Estimates for ideal, clean interfaces

Calculations on R-3m Pt2Te3(0001) on I4/m Ti5Se4(110) with ML-predicted r2SCAN+rVV10 yield a work of interfacial separation of 0.6 J m-2.
With ML-predicted r2SCAN+rVV10, we obtain for a NiFe2O4(100) (Imma) [spinel (110)]/LaLuO3(100) (Pnma) stack a work of interfacial separation of 2.9 J m-2.